{"formula": "Ge₂₇Bi₅.₅La₂.₁O₆₅.₄ glass", "xc": "ML-DFT (r2SCAN)", "remark": "a learned potential made the glass", "static dielectric constant": 10}
{"formula": "Fe₆Pt₄C(211)", "sg": "P4/m", "xc": "ML-DFT (r2SCAN)", "WF [eV]": 4.8}
{"formula": "Bi₂O₂S (2L)", "xc": "ML-r²SCAN+rVV10", "remark": "this method failed a lab check", "work of adhesion [J m⁻²]": 0.41}
{"formula": "CsCuAlF₆(001)", "sg": "Pnma", "xc": "ML-r²SCAN+rVV10", "valence band maximum below the vacuum level [eV]": 5.7}